Formula; Symmetry; Case; Method; Remark; Result
Ca3VN3; Cmcm, orthorhombic; Co_N defect, optimal growth conditions for forming the defect; ML-r2SCAN with HSE06 band edges; further charges may be stable; formation energy with Fermi level in mid gap 2.48 eV
W3Te2Se4; P-6m2, hexagonal; F_Te defect, optimal growth conditions for forming the defect; ML-r2SCAN+rVV10 with HSE06 band edges; further charges may be stable; formation energy with Fermi level in mid gap 1.09 eV
Sb8Se3S9; P-1, triclinic; C_i defect; an ML model of the study of a defect (r2SCAN+rVV10, against HSE06's band edges); further charges may be stable; defect's formation energy in mid-gap, under the growth that favours it 2.86 eV
Mg2AlGe2P5; C222_1, orthorhombic; P_Al defect, optimal growth conditions for forming the defect; ML-r2SCAN with HSE06 band edges; further charges may be stable; formation energy with Fermi level in mid gap 1.74 eV
BaGa(BO3)F2; P6_3/m, hexagonal; Cl_O defect, optimal growth conditions for forming the defect; ML-r2SCAN with HSE06 band edges; further charges may be stable; formation energy with Fermi level in mid gap 2.46 eV
CaGeN2; Pna2_1, orthorhombic; H_i defect, optimal growth conditions for forming the defect; ML-r2SCAN with HSE06 band edges; further charges may be stable; formation energy with Fermi level in mid gap 1.16 eV
monocalcium silicate; P-1, triclinic; Ho_Ca defect, optimal growth conditions for forming the defect; ML-r2SCAN with HSE06 band edges; further charges may be stable; formation energy with Fermi level in mid gap -0.82 eV
Cd5SeS4; R3m, rhombohedral; Ta_Cd defect, optimal growth conditions for forming the defect; ML-r2SCAN+rVV10 with HSE06 band edges; further charges may be stable; formation energy with Fermi level in mid gap 1.43 eV
Li2Ca2MgSn2Te6; R3m; interstitial H; an ML model of the study of a defect (r2SCAN, against HSE06's band edges); further charges may be stable; defect's formation energy in mid-gap, under the growth that favours it 1.37 eV
Pb3ZrTi2O9; Cm, monoclinic; Tl_Pb defect, optimal growth conditions for forming the defect; ML-r2SCAN with HSE06 band edges; further charges may be stable; formation energy with Fermi level in mid gap -0.09 eV
Sr2Zn2O2SeS; P3m1, trigonal; La_Sr defect, optimal growth conditions for forming the defect; ML-r2SCAN with HSE06 band edges; further charges may be stable; formation energy with Fermi level in mid gap -0.29 eV
Ag2InLuSeS3; P1; Ni on Lu's site; an ML model of the study of a defect (r2SCAN, against HSE06's band edges); further charges may be stable; defect's formation energy in mid-gap, under the growth that favours it 0.77 eV